Surrogate-model predictions

interface between Pb(111) and HfO2(101) (tetragonal zirconia structure)
functional: estimated r2SCAN+rVV10
remark: this method failed a lab check: a work of adhesion's change between two substrates
work of separation: 0.47 J/m²

Ni(100) [Fm-3m] deposited on TiGa3(112) [I4/mmm]
functional: estimated r2SCAN+rVV10
work of separation: 4 J/m²